NbMgIn2O6 [R3]; ML-r2SCAN; ab-plane effective electron mass: 1.27 m₀
rhombohedral cesium copper tin bromide Cs₂Cu₃SnBr₁₂ [No. 166]; ML-r2SCAN; ab-plane effective electron mass: 2.30 m₀
tetragonal francium sodium hydride FrNaH₂ [No. 129]; ML-r2SCAN; ab-plane effective electron mass: 0.45 m₀
AgPO3 [R3c]; ML-r2SCAN; ab-plane effective electron mass: 0.52 m₀
ZnMnCr2O6 [R3]; ML-r2SCAN+U; ab-plane effective electron mass: 3.4 m₀
tetragonal Sr₄Te₃I₆O₂ [No. 139]; ML-r2SCAN; ab-plane effective electron mass: 0.260 m₀
trigonal CaSb₂O₆ [No. 162]; ML-r2SCAN; ab-plane effective electron mass: 0.37 m₀
BaCdOSe [R3c]; ML-r2SCAN+rVV10; ab-plane effective electron mass: 0.218 m₀